Surrogate-model predictions for materials that may not exist.

Ba5SnIn6 (Immm) / ML-r²SCAN / estimated band-gap energy: 0.00 eV
amorphous Co55Si32Ta13 / ML-r²SCAN (remark: a learned potential made the glass) / mass density: 9.14 g/cm³